Estimates, from a fitted model

Table. ML-estimated linear thermal expansion coefficient [ppm/K].
Sc0.25Lu0.75 9.7
Ti2InC0.83N0.17 9.4
Ti2AlC0.11N0.89 8.7
Ge3Ru5 10.9
HfHgO3 7.3
Co0.77Mn0.23 10.6
Cd2Eu2 21.9
LiFeF4 17.5